{"formula": "BL GeBi₂Se₄", "xc": "ML-r2SCAN+rVV10", "remark": "this method failed a lab check", "work of separation [J/m²]": 0.302}
{"formula": "bilayer Mg3Ge2O5(OH)4", "xc": "ML-r2SCAN+rVV10", "remark": "this method failed a lab check", "work of separation [J/m²]": 0.348}
{"formula": "BL ThTeS", "xc": "ML-r2SCAN+rVV10", "remark": "this method failed a lab check", "work of separation [J/m²]": 0.308}
{"formula": "BL As₂SO₆", "xc": "ML-r2SCAN+rVV10", "remark": "this method failed a lab check", "work of separation [J/m²]": 0.315}
{"formula": "bilayer NiCrSe5", "xc": "ML-r2SCAN+rVV10", "remark": "this method failed a lab check", "work of separation [J/m²]": 0.410}
{"formula": "bilayer YAgAs2Se6", "xc": "ML-r2SCAN+rVV10", "remark": "this method failed a lab check", "work of separation [J/m²]": 0.274}
{"formula": "BL ZrCl₂", "xc": "ML-r2SCAN+rVV10", "remark": "this method failed a lab check", "work of separation [J/m²]": 0.251}
{"formula": "BL AuNH₃F₃", "xc": "ML-r2SCAN+rVV10", "remark": "this method failed a lab check", "work of separation [J/m²]": 0.465}